Values estimated by a neural network for possibly hypothetical materials.

## Mg3Ca3S2O12 in Pnma, #62
ML-r²SCAN results
remark: without LO-TO splitting
highest-frequency Γ mode without LO–TO splitting: 1006 cm⁻¹

## CuB2O4 in Pbcn
ML-r²SCAN results
remark: without LO-TO splitting
highest-frequency Γ mode without LO–TO splitting: 1527 cm⁻¹